Surrogate-model predictions

At the estimated HSE06 level, a Ni atom at an interstitial site beside Si in place of one In atom in bixbyite In2O3 (Ia-3) shows an energy lowering upon pairing, Si_In(+1) + Ni_i(+1) → Si_In–Ni_i(+2) of 0.21 eV.

According to surrogate HSE06, Al on the Ga sublattice as a nearest neighbour of one Mg atom in place of a host Ga atom in zinc-blende GaAs has a binding energy of the -1 complex of -0.01 eV.

At the ML-estimated HSE06 level, the Na_C substitutional defect and Cl at a site normally held by C side by side in 3C-SiC shows a charge-conserving binding energy for Cl_C(+1) + Na_C(-1) → Cl_C–Na_C(0) of 1.63 eV.

According to ML-predicted HSE06, a single Si atom replacing Al directly beside Be at a site normally held by Al in alpha-Al2O3 (R-3c) has a binding energy of the pair in charge state +2 of -0.08 eV.

At the ML-HSE06 level, an Ag atom occupying a Si site next to a C interstitial in β-Si3N4 shows a neutral-state association energy of 4.06 eV.

At the ML-predicted HSE06 level, the W-on-Hf substitution and a single C interstitial on neighbouring sites in polar orthorhombic HfO2 shows a complex binding energy for total charge -2 of 1.11 eV.

According to ML-estimated HSE06, a single Si atom replacing Ge directly beside interstitial Cr in germanium (remark: shallow levels aren't counted) has a transition level above valence band (+2/+1) of 0.03 eV.

At the ML-estimated HSE06 level, Li on Ga's site next to a vacancy of Ga in wurtzite GaN shows a stabilization energy of the pair in Li_Ga(-1) + v_Ga(+1) → Li_Ga–v_Ga(0) of 1.72 eV.

At the ML-estimated HSE06 level, an interstitial Co atom with Nb occupying one Ga site as its nearest neighbour in beta-Ga2O3 shows a defect-pair binding energy for Nb_Ga(+1) + Co_i(+1) → Nb_Ga–Co_i(+2) of -0.38 eV.

According to ML-predicted HSE06, a complex of substitutional Mo on the In sublattice and O on the P site in zinc-blende InP has a neutral complex dissociation energy of 0.99 eV.

At the ML-HSE06 level, Fe migration by the interstitial mechanism in InGaZnO4 (P2/m) (ordered crystalline, charge +1) shows a kinetic barrier to long-range diffusion of 0.34 eV.

At the estimated HSE06 level, the Al-on-Ti substitution next to C substituting for Ti in rutile (TiO2) (remark: shallow levels aren't counted) shows a transition level above valence band (+2/+1) of 0.42 eV.

According to estimated HSE06, a complex of a Re atom occupying a Si site and Se replacing an O atom in alpha-quartz SiO2 (remark: shallow levels aren't counted) has a transition level for +3/+2 relative to the VBM of 0.68 eV.

At the surrogate HSE06 level, the complex formed by W-site Mn and an interstitial vanadium atom in 2H-WSe2 shows a binding energy Eb (isolated defects minus complex) for neutral pair from neutral constituents of 1.12 eV.

According to surrogate HSE06, Li on Zn's site next to Zr on Zn's site in wurtzite ZnO has a neutral-state association energy of 3.51 eV.

At the surrogate HSE06 level, substitutional Fe on the Al sublattice next to an Al vacancy in wurtzite AlN (P63mc) shows a complex binding energy with E_F at mid-gap of 0.4 eV.

According to ML-estimated HSE06, C replacing a Hf atom next to a Sb atom occupying a Zr site in HfZrO4 (Pc) (an ordered alloy) (remark: shallow levels aren't counted) has a transition level above valence band (+1/-1) of 3.73 eV.

At the ML-HSE06 level, the V_As-Na_i pair in cubic BAs (F-43m) (remark: shallow levels aren't counted) shows a transition level above valence band (+2/+1) of 0.19 eV.

At the ML-estimated r2SCAN level, interstitial Ag diffusion in C (Fd-3m) (diamond-cubic, charge +2) shows a diffusion barrier of 2.26 eV.

According to ML-estimated r2SCAN, migration of interstitial W in GeO2 (P3121) (α-quartz, charge +1) has a long-range migration barrier of 1.28 eV.

At the estimated HSE06 level, a nearest-neighbor pair of tungsten in place of one gallium atom and sulfur on the phosphorus site in zinc-blende GaP (F-43m) (remark: shallow levels aren't counted) shows a transition level above valence band (+2/+1) of 0.92 eV.

According to estimated HSE06, Sr in place of one Sn atom next to interstitial Mn in litharge-type SnO has a binding energy (positive if they attract) (between neutral defects) of 0.15 eV.

According to ML-predicted r2SCAN, substitutional S on the Ir sublattice diffusing with a Ir vacancy in fcc Ir has an activation energy for migration of 1.64 eV.

According to surrogate HSE06, a nearest-neighbor pair of a C interstitial and O substituting for Si in diamond cubic Si (Fd-3m) has a binding energy associated with O_Si(0) + C_i(0) → O_Si–C_i(0) of 3.1 eV.

At the surrogate HSE06 level, the nearest-neighbour pair of Ba at a site normally held by Si and C occupying one N site in Si2N2O (Cmc21) (remark: shallow levels aren't counted) shows a depth of the +1/0 level below the CBM of 5.38 eV.

According to ML-estimated HSE06, lutetium in place of one indium atom paired with an arsenic vacancy in In0.5Ga0.5As, with In and Ga in alternate (001) planes (the real alloy is mostly random) has a binding energy, neutral complex from neutral partners of 0.18 eV.